# Machine-learning estimates (not first-principles results)

With an ML model of a dielectric-dependent hybrid with spin–orbit coupling, we obtain for the β-(Al₀.₂₅Ga₀.₇₅)₂O₃/β-Al₀.₅In₀.₅GaO₃ interface, strained to β-Ga₂O₃ (001) (remark: this method failed a lab check) a conduction band offset E_c(β-Al₀.₅In₀.₅GaO₃) − E_c(β-Al₀.₅Ga₁.₅O₃) of -0.41 eV.
Calculations on La0.5Y0.5ScO3/BaSnO3 on Ba0.5Pb0.5Zr0.5Ti0.5O3(001) with an ML model of a dielectric-dependent hybrid with spin–orbit coupling (remark: this method failed a lab check) yield a conduction band offset E_c(BaSnO₃) − E_c(La₀.₅Y₀.₅ScO₃) of -3.54 eV.
Calculations on the AgTa₀.₂₅Nb₀.₇₅O₃/Ba₀.₅Sr₀.₅HfO₃ interface, strained to SrZr₀.₇₅Hf₀.₂₅O₃ (001) with an ML model of a dielectric-dependent hybrid with spin–orbit coupling (remark: this method failed a lab check) yield a conduction band offset E_c(Ba₀.₅Sr₀.₅HfO₃) − E_c(AgTa₀.₂₅Nb₀.₇₅O₃) of 2.56 eV.
With an ML model of a dielectric-dependent hybrid with spin–orbit coupling, we obtain for the Ba₀.₅Sr₀.₅Ti₀.₅Ge₀.₅O₃/Ba₀.₅Sr₀.₅TiO₃ interface, strained to LaScO₃ (001) (remark: this method failed a lab check) a conduction band offset E_c(Ba₀.₅Sr₀.₅TiO₃) − E_c(Ba₀.₅Sr₀.₅Ti₀.₅Ge₀.₅O₃) of -0.81 eV.
Calculations on the La₀.₅Bi₀.₅AlO₃/BaTiO₃ interface, strained to La₀.₅Bi₀.₅ScO₃ (001) with an ML model of a dielectric-dependent hybrid with spin–orbit coupling (remark: this method failed a lab check) yield a conduction band offset E_c(BaTiO₃) − E_c(La₀.₅Bi₀.₅AlO₃) of -0.97 eV.
Calculations on the CaZr₀.₅Ge₀.₅O₃/PbTiO₃ interface, strained to NdScO₃ (001) with an ML model of a dielectric-dependent hybrid with spin–orbit coupling (remark: this method failed a lab check) yield a conduction band offset E_c(PbTiO₃) − E_c(CaZr₀.₅Ge₀.₅O₃) of -2.32 eV.
With an ML model of a dielectric-dependent hybrid with spin–orbit coupling, we obtain for the β-(Al₀.₇₅Ga₀.₂₅)₂O₃/β-Al₂O₃ interface, strained to β-Ga₂O₃ (010) (remark: this method failed a lab check) a conduction band offset E_c(β-Al₂O₃) − E_c(β-Al₁.₅Ga₀.₅O₃) of 0.58 eV.
Calculations on KTa0.75Sb0.25O3/KTaO3 on BaSnO3(001) with an ML model of a dielectric-dependent hybrid with spin–orbit coupling (remark: this method failed a lab check) yield a conduction band offset E_c(KTaO₃) − E_c(KTa₀.₇₅Sb₀.₂₅O₃) of -0.06 eV.
Calculations on LaAl0.25Sc0.75O3/LaScO3 on LaScO3(001) with an ML model of a dielectric-dependent hybrid with spin–orbit coupling (remark: this method failed a lab check) yield a conduction band offset E_c(LaScO₃) − E_c(LaAl₀.₂₅Sc₀.₇₅O₃) of -0.07 eV.
With an ML model of a dielectric-dependent hybrid with spin–orbit coupling, we obtain for the PbHf₀.₂₅Sn₀.₇₅O₃/AgNbO₃ interface, strained to LaInO₃ (001) (remark: this method failed a lab check) a conduction band offset E_c(AgNbO₃) − E_c(PbHf₀.₂₅Sn₀.₇₅O₃) of -1.11 eV.
Calculations on the β-AlIn₀.₂₅Ga₀.₇₅O₃/β-Al₁.₂₅In₀.₂₅Ga₀.₅O₃ interface, strained to β-Al₀.₇₅In₀.₅Ga₀.₇₅O₃ (2̄01) with an ML model of a dielectric-dependent hybrid with spin–orbit coupling (remark: this method failed a lab check) yield a conduction band offset E_c(β-Al₁.₂₅In₀.₂₅Ga₀.₅O₃) − E_c(β-AlIn₀.₂₅Ga₀.₇₅O₃) of 0.12 eV.
With an ML model of a dielectric-dependent hybrid with spin–orbit coupling, we obtain for the Ba₀.₅Pb₀.₅ZrO₃/Na₀.₅Ag₀.₅TaO₃ interface, strained to La₀.₅Bi₀.₅In₀.₅Y₀.₅O₃ (001) (remark: this method failed a lab check) a conduction band offset E_c(Na₀.₅Ag₀.₅TaO₃) − E_c(Ba₀.₅Pb₀.₅ZrO₃) of -0.98 eV.
Calculations on the β-Al₀.₇₅In₀.₂₅GaO₃/β-Al₀.₅In₀.₂₅Ga₁.₂₅O₃ interface, strained to β-Al₁.₂₅Ga₀.₇₅O₃ (001) with an ML model of a dielectric-dependent hybrid with spin–orbit coupling (remark: this method failed a lab check) yield a conduction band offset E_c(β-Al₀.₅In₀.₂₅Ga₁.₂₅O₃) − E_c(β-Al₀.₇₅In₀.₂₅GaO₃) of -0.26 eV.
With an ML model of a dielectric-dependent hybrid with spin–orbit coupling, we obtain for the PbSnO₃/Ba₀.₅Pb₀.₅HfO₃ interface, strained to KTa₀.₅Sb₀.₅O₃ (001) (remark: this method failed a lab check) a conduction band offset E_c(Ba₀.₅Pb₀.₅HfO₃) − E_c(PbSnO₃) of 0.90 eV.
Calculations on β-Al1.25In0.25Ga0.5O3/β-Al0.75In0.25GaO3 on β-Al0.5Ga1.5O3(010) with an ML model of a dielectric-dependent hybrid with spin–orbit coupling (remark: this method failed a lab check) yield a conduction band offset E_c(β-Al₀.₇₅In₀.₂₅GaO₃) − E_c(β-Al₁.₂₅In₀.₂₅Ga₀.₅O₃) of -0.24 eV.
Calculations on K0.5Na0.5NbO3/Sr0.5Ca0.5HfO3 on K0.5Ag0.5NbO3(001) with an ML model of a dielectric-dependent hybrid with spin–orbit coupling (remark: this method failed a lab check) yield a conduction band offset E_c(Sr₀.₅Ca₀.₅HfO₃) − E_c(K₀.₅Na₀.₅NbO₃) of 3.06 eV.
With an ML model of a dielectric-dependent hybrid with spin–orbit coupling, we obtain for the β-AlGaO₃/β-(Al₀.₃₇₅Ga₀.₆₂₅)₂O₃ interface, strained to β-Al₀.₂₅Ga₁.₇₅O₃ (2̄01) (remark: this method failed a lab check) a conduction band offset E_c(β-Al₀.₇₅Ga₁.₂₅O₃) − E_c(β-AlGaO₃) of -0.26 eV.
Calculations on the PbZr₀.₇₅Ti₀.₂₅O₃/Ba₀.₅Sr₀.₅Zr₀.₇₅Sn₀.₂₅O₃ interface, strained to LaInO₃ (001) with an ML model of a dielectric-dependent hybrid with spin–orbit coupling (remark: this method failed a lab check) yield a conduction band offset E_c(Ba₀.₅Sr₀.₅Zr₀.₇₅Sn₀.₂₅O₃) − E_c(PbZr₀.₇₅Ti₀.₂₅O₃) of 1.48 eV.
With an ML model of a dielectric-dependent hybrid with spin–orbit coupling, we obtain for β-ScLuO3/β-Al1.5In0.25Ga0.25O3 on β-Al0.5Ga1.5O3(−201) (remark: this method failed a lab check) a conduction band offset E_c(β-Al₁.₅In₀.₂₅Ga₀.₂₅O₃) − E_c(β-ScLuO₃) of -0.93 eV.
Calculations on LaGaO3/LaAlO3 on LaAl0.75Sc0.25O3(001) with an ML model of a dielectric-dependent hybrid with spin–orbit coupling (remark: this method failed a lab check) yield a conduction band offset E_c(LaAlO₃) − E_c(LaGaO₃) of -0.03 eV.
Calculations on the PbZr₀.₇₅Ge₀.₂₅O₃/K₀.₅Na₀.₅NbO₃ interface, strained to PrScO₃ (001) with an ML model of a dielectric-dependent hybrid with spin–orbit coupling (remark: this method failed a lab check) yield a conduction band offset E_c(K₀.₅Na₀.₅NbO₃) − E_c(PbZr₀.₇₅Ge₀.₂₅O₃) of -1.07 eV.
With an ML model of a dielectric-dependent hybrid with spin–orbit coupling, we obtain for the PbHf₀.₂₅Ge₀.₇₅O₃/NaTaO₃ interface, strained to Ba₀.₅Pb₀.₅Hf₀.₂₅Ti₀.₇₅O₃ (001) (remark: this method failed a lab check) a conduction band offset E_c(NaTaO₃) − E_c(PbHf₀.₂₅Ge₀.₇₅O₃) of 0.24 eV.
With an ML model of a dielectric-dependent hybrid with spin–orbit coupling, we obtain for SrSn0.5Ti0.5O3/K0.5Na0.5SbO3 on K0.5Ag0.5Ta0.75Sb0.25O3(001) (remark: this method failed a lab check) a conduction band offset E_c(K₀.₅Na₀.₅SbO₃) − E_c(SrSn₀.₅Ti₀.₅O₃) of -3.42 eV.
Calculations on the Na₀.₅Ag₀.₅NbO₃/PbHfO₃ interface, strained to CaTiO₃ (001) with an ML model of a dielectric-dependent hybrid with spin–orbit coupling (remark: this method failed a lab check) yield a conduction band offset E_c(PbHfO₃) − E_c(Na₀.₅Ag₀.₅NbO₃) of 0.67 eV.
With an ML model of a dielectric-dependent hybrid with spin–orbit coupling, we obtain for the PbHfO₃/SrHfO₃ interface, strained to SrTiO₃ (001) (remark: this method failed a lab check) a conduction band offset E_c(SrHfO₃) − E_c(PbHfO₃) of 1.94 eV.
Calculations on KNbO3/La0.5Y0.5ScO3 on SrSnO3(001) with an ML model of a dielectric-dependent hybrid with spin–orbit coupling (remark: this method failed a lab check) yield a conduction band offset E_c(La₀.₅Y₀.₅ScO₃) − E_c(KNbO₃) of 3.22 eV.
With an ML model of a dielectric-dependent hybrid with spin–orbit coupling, we obtain for the Y₀.₅Bi₀.₅Al₀.₅Lu₀.₅O₃/AgNbO₃ interface, strained to Sr₀.₅Ca₀.₅SnO₃ (001) (remark: this method failed a lab check) a conduction band offset E_c(AgNbO₃) − E_c(Y₀.₅Bi₀.₅Al₀.₅Lu₀.₅O₃) of -1.99 eV.
With an ML model of a dielectric-dependent hybrid with spin–orbit coupling, we obtain for the β-Al₀.₇₅In₀.₅Ga₀.₇₅O₃/β-Al₁.₂₅In₀.₅Ga₀.₂₅O₃ interface, strained to β-Al₁.₅Ga₀.₅O₃ (010) (remark: this method failed a lab check) a conduction band offset E_c(β-Al₁.₂₅In₀.₅Ga₀.₂₅O₃) − E_c(β-Al₀.₇₅In₀.₅Ga₀.₇₅O₃) of 0.49 eV.
Calculations on the YAl₀.₅Sc₀.₅O₃/Na₀.₅Ag₀.₅SbO₃ interface, strained to YAl₀.₅Sc₀.₅O₃ (001) with an ML model of a dielectric-dependent hybrid with spin–orbit coupling (remark: this method failed a lab check) yield a conduction band offset E_c(Na₀.₅Ag₀.₅SbO₃) − E_c(YAl₀.₅Sc₀.₅O₃) of -4.04 eV.
Calculations on the YInO₃/CaTiO₃ interface, strained to SrSnO₃ (001) with an ML model of a dielectric-dependent hybrid with spin–orbit coupling (remark: this method failed a lab check) yield a conduction band offset E_c(CaTiO₃) − E_c(YInO₃) of -1.17 eV.
With an ML model of a dielectric-dependent hybrid with spin–orbit coupling, we obtain for KTaO3/Ba0.5Sr0.5ZrO3 on KNbO3(001) (remark: this method failed a lab check) a conduction band offset E_c(Ba₀.₅Sr₀.₅ZrO₃) − E_c(KTaO₃) of 1.60 eV.
With an ML model of a dielectric-dependent hybrid with spin–orbit coupling, we obtain for the NaTa₀.₇₅Sb₀.₂₅O₃/KTa₀.₇₅Sb₀.₂₅O₃ interface, strained to SrHfO₃ (001) (remark: this method failed a lab check) a conduction band offset E_c(KTa₀.₇₅Sb₀.₂₅O₃) − E_c(NaTa₀.₇₅Sb₀.₂₅O₃) of -0.19 eV.